{"formula": "4H-SiC (0001) covered by Zr₂Ag", "xc": "ML-r2SCAN with HSE06 band edges", "remark": "this method failed a lab check", "electron barrier [eV]": 1.27}
{"formula": "La3Sn7 on H-terminated diamond(001)", "xc": "ML-r2SCAN with HSE06 band edges", "remark": "this method failed a lab check", "electron barrier [eV]": 4.09}
{"formula": "indium arsenide (001) covered by Zr₂Rh", "xc": "ML-r2SCAN with HSE06 band edges", "remark": "this method failed a lab check", "electron barrier [eV]": -0.48}
{"formula": "4H-SiC (0001̄) covered by YGe", "xc": "ML-r2SCAN with HSE06 band edges", "remark": "this method failed a lab check", "electron barrier [eV]": 2.27}
{"formula": "PdTe on AlAs(001)", "xc": "ML-r2SCAN with HSE06 band edges", "remark": "this method failed a lab check", "electron barrier [eV]": 1.11}
{"formula": "4H-SiC (0001) covered by Hf₅Ge₃", "xc": "ML-r2SCAN with HSE06 band edges", "remark": "this method failed a lab check", "electron barrier [eV]": 0.94}
{"formula": "germanium (110) covered by WIr₃", "xc": "ML-r2SCAN with HSE06 band edges", "remark": "this method failed a lab check", "electron barrier [eV]": 0.51}
{"formula": "N-terminated diamond (110) covered by potassium", "xc": "ML-r2SCAN with HSE06 band edges", "remark": "this method failed a lab check", "electron barrier [eV]": 1.80}
{"formula": "diamond (001) covered by MgIr₂", "xc": "ML-r2SCAN with HSE06 band edges", "remark": "this method failed a lab check", "electron barrier [eV]": 4.33}
{"formula": "indium phosphide (001) covered by LaIr₂", "xc": "ML-r2SCAN with HSE06 band edges", "remark": "this method failed a lab check", "electron barrier [eV]": 0.14}
{"formula": "zinc oxide (0001) covered by chromium diphosphide", "xc": "ML-r2SCAN with HSE06 band edges", "remark": "this method failed a lab check", "electron barrier [eV]": -0.13}
{"formula": "H-terminated diamond (111) covered by RhIn", "xc": "ML-r2SCAN with HSE06 band edges", "remark": "this method failed a lab check", "electron barrier [eV]": 4.75}
{"formula": "AlGaN₂ (0001̄) covered by LaIr₅", "xc": "ML-r2SCAN with HSE06 band edges", "remark": "this method failed a lab check", "electron barrier [eV]": 2.30}
{"formula": "YAu on SiGe(110)", "xc": "ML-r2SCAN with HSE06 band edges", "remark": "this method failed a lab check", "electron barrier [eV]": 0.57}
{"formula": "YCu2 on F-terminated diamond(110)", "xc": "ML-r2SCAN with HSE06 band edges", "remark": "this method failed a lab check", "electron barrier [eV]": 0.64}
{"formula": "gallium nitride (101̄0) covered by Hf₃Si₂", "xc": "ML-r2SCAN with HSE06 band edges", "remark": "this method failed a lab check", "electron barrier [eV]": 0.66}